Estimates, from a fitted model

Columns: ML-estimated thermal conductivity [W/mK]; ML-estimated enthalpy of formation ΔH_f [eV atom⁻¹]; ML-estimated highest zone-center phonon frequency [cm-1]; ML-estimated bulk modulus [GPa]; ML-estimated Debye temperature [K]
NaCs2Sb 0.57 -0.53 177 14.1 119
MgGa2GeSe6 1.18 -0.8 337 38.2 228
LaIrO3 5.4 -2.3 642 184 346
Zn2Ag6Si5 33.5 0.03 353 94 283
Ca1.008Mg0.984Cr0.005Mn0.003C1.4Ru0.6O6 3.16 -2.3 1459 101 495
Fe5N2 8.1 -0.08 667 165 443
TiInAgS4 0.75 -0.9 380 69 248
europium orthotantalate 4.46 -3.4 797 170 401
Te0.2Se0.8 1.23 -0.01 228 17.2 157
CrIn2Cl9 1.13 -1.3 372 16.1 189
SrMnS3 1.22 -1.4 401 53 302
Y3Co5O12 7.7 -2.4 714 190 563
AlSbTe3 (Pnma) 0.78 -0.33 326 25.6 165
Nb0.63Ti0.37N 43.3 -1.4 571 297 638
RbAg2I3 0.164 -0.78 142 11.3 94.8
Cu0.05As1.9Te2.61Se0.29 0.90 -0.06 203 34.0 184
ZnO0.992Se0.008 30.7 -1.8 551 140 423
neodymium pyrogermanate 2.21 -2.9 843 133 435
Li3YN2 4.83 -1.0 580 89 651
CsHoI4 0.438 -1.7 150 11.4 103
ScCl1.5Br1.5 2.14 -2.2 340 16.1 186
CeGeBO5 3.60 -2.9 1093 142 510
LiFeSi3O8 3.96 -2.8 1157 82 555
Re3Sb4 5.7 0.03 225 111 236